Surrogate-model predictions

| compound | functional | remark | result |
|---|---|---|---|
| face-centered cubic rhodium(100) on orthorhombic ruthenium diboride (001) | ML-predicted r2SCAN+rVV10 | - | work of interfacial separation 4.36 J/m2 |
| CsCl-type TbMg(110) on cubic Laves phase MgCu2(100) | ML-predicted r2SCAN+rVV10 | - | work of interfacial separation 2.37 J/m2 |
| P6/mmm YSi2(10-11) on P-6m2 WN(10-10) | ML-predicted r2SCAN+rVV10 | - | work of interfacial separation 1.38 J/m2 |
| γ-Ni(111) on cubic tin telluride (100) | ML-predicted r2SCAN+rVV10 | this method failed a lab check: work of separation | work of interfacial separation 2.08 J/m2 |
| I-42d ZnSnSb2(110) on I-42d AgGaTe2(110) | ML-predicted r2SCAN+rVV10 | - | work of interfacial separation 1.04 J/m2 |
| cubic lead selenide (100) on cubic sodium chloride (100) | ML-predicted r2SCAN+rVV10 | - | work of interfacial separation 0.26 J/m2 |
| titanium disilicide (001) [Fddd] on cubic boron arsenide (110) | ML-predicted r2SCAN+rVV10 | this method failed a lab check: work of separation | work of interfacial separation 2.08 J/m2 |
| cubic iron(100) on monoclinic zirconium triselenide (001) | ML-predicted r2SCAN+rVV10 | this method failed a lab check: work of separation | work of interfacial separation 1.69 J/m2 |
| bcc chromium(100) on hexagonal Pt2B(0001) | ML-predicted r2SCAN+rVV10 | - | work of interfacial separation 3.82 J/m2 |
| cubic SrMg(100) on cubic rubidium hydride (110) | ML-predicted r2SCAN+rVV10 | this method failed a lab check: work of separation | work of interfacial separation 0.71 J/m2 |
| P3121 IrGe4(10-11) on Cmcm V2B3(010) | ML-predicted r2SCAN+rVV10 | - | work of interfacial separation 3.77 J/m2 |
| titanium nitride (001) on top of Sn-terminated titanium tin carbide (0001) | ML-predicted r2SCAN+rVV10 | this method has passed no lab check, and failed one on pairs that react | work of separation (WoS) 1.52 J/m2 |
| cubic cesium auride (110) on tetragonal lanthanum copper oxyselenide (102) | ML-predicted r2SCAN+rVV10 | - | work of interfacial separation 0.65 J/m2 |
| Pd(111) on WSi2(001) (molybdenum disilicide structure) | ML-predicted r2SCAN+rVV10 | this method has passed no lab check, and failed one on pairs that react | work of separation (WoS) 4.82 J/m2 |
| tetragonal copper aluminum disulfide (110) on tetragonal lanthanum copper oxysulfide (101) | ML-predicted r2SCAN+rVV10 | - | work of interfacial separation 0.85 J/m2 |
| rhombohedral RbLaO2(0001) on hexagonal zinc sulfide (10-10) | ML-predicted r2SCAN+rVV10 | - | work of interfacial separation 0.26 J/m2 |
| titanium dioxide (101) [P4_2/mnm] on tetragonal Cu2ZnSiTe4(110) | ML-predicted r2SCAN+rVV10 | - | work of interfacial separation 0.52 J/m2 |
| α-GaF3(11-20) on monoclinic zirconia(110) | ML-predicted r2SCAN+rVV10 | - | work of interfacial separation 1.75 J/m2 |
| rhombohedral Pt3Te4(0001) on orthorhombic scandium monosilicide (111) | ML-predicted r2SCAN+rVV10 | - | work of interfacial separation 0.99 J/m2 |
| rhombohedral NaTlO2(10-14) on cubic gallium arsenide (110) | ML-predicted r2SCAN+rVV10 | - | work of interfacial separation 0.49 J/m2 |
| beryllium(0001) on top of rutile-structured germanium dioxide (101) | ML-predicted r2SCAN+rVV10 | this method failed a lab check: a work of adhesion's change between two substrates | work of separation (WoS) 2.33 J/m2 |
| A15 trichromium silicide (100) on trigonal Ni2In3(01-11) | ML-predicted r2SCAN+rVV10 | - | work of interfacial separation 2.93 J/m2 |
| orthorhombic Pd7Se4(110) on orthorhombic HfGeTe4(010) | ML-predicted r2SCAN+rVV10 | this method failed a lab check: work of separation | work of interfacial separation 0.78 J/m2 |
| tetragonal zirconium monosulfide (001) on cubic gallium antimonide (110) | ML-predicted r2SCAN+rVV10 | this method failed a lab check: work of separation | work of interfacial separation 0.57 J/m2 |
| FeB-type zirconium monogermanide (001) on tetragonal MnGa(001) | ML-predicted r2SCAN+rVV10 | - | work of interfacial separation 2.88 J/m2 |
| cubic YbHg(100) on fcc copper(110) | ML-predicted r2SCAN+rVV10 | - | work of interfacial separation 2.83 J/m2 |
| thallium(0001) on top of tungsten dioxide (100) | ML-predicted r2SCAN+rVV10 | this method has passed no lab check, and failed one on pairs that react | work of separation (WoS) 0.8 J/m2 |
| hafnium(0001) on top of Ti-terminated titanium aluminum carbide 312 (0001) | ML-predicted r2SCAN+rVV10 | this method has passed no lab check, and failed one on pairs that react | work of separation (WoS) 4.07 J/m2 |
| B2 LiTl(110) on cubic Nb3Al2C(100) | ML-predicted r2SCAN+rVV10 | - | work of interfacial separation 2.04 J/m2 |
| Pm-3m RuAl(100) on Pnnm RuP2(010) | ML-predicted r2SCAN+rVV10 | this method failed a lab check: work of separation | work of interfacial separation 4.54 J/m2 |
| hexagonal titanium(0001) on trigonal CaZn2As2(0001) | ML-predicted r2SCAN+rVV10 | this method failed a lab check: work of separation | work of interfacial separation 2.69 J/m2 |
| orthorhombic calcium zirconate (010) on tetragonal CZTSe(100) | ML-predicted r2SCAN+rVV10 | - | work of interfacial separation 0.56 J/m2 |